Estimates from a network trained on simulations for real and hypothetical materials (not simulated directly)

## Na4HfZrCrNiO10 (No. 12)
ML-r2SCAN+U+rVV10 results
lead of parallel spins over the best other order: -1 meV per magnetic atom